Machine-learning estimates, not calculations

Within surrogate HSE06, a complex of B on the Ge site and P at an O site in quartz-type GeO2 is found to have a binding energy (positive if they attract) (between neutral defects) of 3.42 eV.
A complex of substitutional Si on the Ga site and Mo substituting for Ga at nearest-neighbour separation in beta-Ga2O3 was studied in ML-HSE06, where its complex binding energy with E_F at the conduction band's bottom equals 0 eV.
Within estimated HSE06, the Ca_Zr-V_Zr pair in monoclinic ZrO2 is found to have a binding energy (positive if they attract) (Ca_Zr(-2) + v_Zr(0) → Ca_Zr–v_Zr(-2)) of 0.68 eV.
The Hf_Zn-Sb_Zn complex in zinc-blende ZnSe (space group F-43m) was studied in estimated HSE06, where its binding energy, neutral complex from neutral partners equals 0.82 eV.
The 1NN complex of an interstitial Mn atom with the N_i defect in 4H-SiC was studied in estimated HSE06, where its reaction energy gain for Mn_i(0) + N_i(0) → Mn_i–N_i(0) equals 2.38 eV.
A complex of S substituting for N and Li on the Si sublattice at nearest-neighbour separation in β-Si3N4 was studied in ML-HSE06, where its neutral binding energy equals 6.23 eV.
Within ML-estimated HSE06, Na occupying one In site immediately neighbouring Ge substituting for In in bixbyite In2O3 is found to have a pair binding energy (Ge_In(+1) + Na_In(0) → Ge_In–Na_In(+1)) of 0.58 eV.
Within ML-predicted HSE06, a nearest-neighbor pair of an extra, interstitial H atom and an extra, interstitial Co atom in zinc-blende SiGe (an ordered alloy) is found to have a binding energy (attraction positive) for Co_i(+1) + H_i(+1) → Co_i–H_i(+2) of -0.09 eV.
Within ML-HSE06, the nearest-neighbour configuration of a single Hf atom replacing Al and a single Ag atom replacing Al in wurtzite AlN is found to have a fixed-charge binding energy (q = +1) of 0.29 eV.
A nearest-neighbor pair of antimony replacing a germanium atom and a carbon atom occupying a germanium site in germanium was studied in ML-estimated HSE06, where its binding energy (positive if they attract) (C_Ge(0) + Sb_Ge(+1) + e⁻ → C_Ge–Sb_Ge(0)) equals 0.06 eV.
The As_O-Zr_Hf complex in monoclinic HfO2 was studied in ML-predicted HSE06, where its binding energy (positive if they attract) (As_O(+5) + Zr_Hf(0) → As_O–Zr_Hf(+5)) equals 0.09 eV.
A complex of the Te-on-O substitution and the Cu interstitial at nearest-neighbour separation in θ-Al2O3 was studied in ML-predicted HSE06, where its neutral-state association energy equals 0.78 eV.
Within surrogate HSE06, the C_Mg-Cd_Mg complex in rock-salt MgO is found to have a binding energy (positive if they attract) (C_Mg(-1) + Cd_Mg(0) → C_Mg–Cd_Mg(-1)) of 0.85 eV.
Within ML-HSE06, As on Ga's site next to Sn on Ga's site in zinc-blende GaP (space group F-43m) is found to have a complex binding energy with E_F at the conduction band's bottom of 0.18 eV.
An extra, interstitial copper atom beside tungsten at a carbon site in diamond was studied in ML-estimated HSE06, where its neutral complex dissociation energy equals 2.59 eV.
Within surrogate HSE06, the nearest-neighbour pair of a single Li atom replacing La and the C-on-La substitution in hexagonal La2O3 is found to have a complex binding energy for total charge +2 of 1.02 eV.
Ba on the Zr sublattice paired with the Zr monovacancy at nearest-neighbour distance in HfZrO4 (space group Pc) (an ordered alloy) was studied in ML-HSE06, where its pair binding energy (Ba_Zr(0) + v_Zr(-1) → Ba_Zr–v_Zr(-1)) equals 2.13 eV.
The nearest-neighbour pair of a single Ba atom replacing Hf and Y substituting for Hf in HfSiO4 (space group I41/amd) was studied in ML-predicted HSE06, where its charge-conserving binding energy for Ba_Hf(+1) + Y_Hf(-1) → Ba_Hf–Y_Hf(0) equals 0.25 eV.
Ag substituting for Zn in the first coordination shell of interstitial Ni in zinc-blende ZnS (space group F-43m) was studied in ML-predicted HSE06, where its binding energy evaluated at the conduction band's bottom equals 0.31 eV.
Within ML-estimated HSE06, a Si vacancy next to interstitial C in diamond cubic Si is found to have a binding energy (positive if they attract) (Fermi level at mid-gap) of 3.23 eV.
Substitutional Se on the O sublattice paired with a N_i interstitial in rutile SnO2 was studied in ML-predicted HSE06, where its pair binding energy for a Fermi level at the conduction band's bottom equals -0.02 eV.
Within ML-estimated HSE06, P on Si's site next to interstitial Na in low quartz (SiO2) is found to have a complex binding energy for total charge +2 of -1.29 eV.
Substitutional F on the O site and Sr on the Cu sublattice side by side in Cu2O (space group Pn-3m) was studied in ML-predicted HSE06, where its binding energy (positive if they attract) (F_O(+1) + Sr_Cu(+1) → F_O–Sr_Cu(+2)) equals -0.07 eV.
Within ML-predicted HSE06, Sn replacing a B atom beside a Cl_N substitution in bulk hexagonal BN is found to have a binding energy, neutral complex from neutral partners of 3.37 eV.
Within estimated HSE06, niobium replacing a gallium atom next to silicon at an antimony site in zinc-blende GaSb is found to have a binding energy (Fermi level at the conduction band's bottom) of 0.01 eV.
An In atom occupying a Zn site next to a Sb_Zn substitution in wurtzite ZnO was studied in ML-predicted HSE06, where its stabilization energy of the pair in In_Zn(+1) + Sb_Zn(+1) → In_Zn–Sb_Zn(+2) equals -0.39 eV.
Within estimated HSE06, N replacing a S atom next to a V_Mo vacancy in molybdenite (MoS2) (space group P63/mmc) is found to have a neutral binding energy of 0.45 eV.
Within surrogate HSE06, a single Li atom replacing Ti paired with a single Si atom replacing O at nearest-neighbour distance in tetragonal SrTiO3 (space group I4/mcm) is found to have a binding energy (positive if they attract) (Fermi level at mid-gap) of 2.43 eV.
Within ML-predicted HSE06, an interstitial Co atom paired with a single Be atom replacing Zn at nearest-neighbour distance in crystalline InGaZnO4, with Ga and Zn ordered in rows is found to have a binding energy (attraction positive) for Be_Zn(0) + Co_i(+2) → Be_Zn–Co_i(+2) of 0.53 eV.
A complex of a single Be interstitial and the Li interstitial at nearest-neighbour separation in bulk 2H-WSe2 was studied in surrogate HSE06, where its association energy for Be_i(+2) + Li_i(+1) → Be_i–Li_i(+3) equals -0.76 eV.
The Mo_B-Sn_B complex in cubic BAs (space group F-43m) was studied in ML-estimated HSE06, where its binding energy (positive if they attract) (Fermi level at mid-gap) equals -0.14 eV.
One As atom in place of a host Te atom with one Ga atom in place of a host Te atom as its nearest neighbour in ZnTe (space group F-43m) was studied in estimated HSE06, where its fixed-charge binding energy (q = 0) equals 0.6 eV.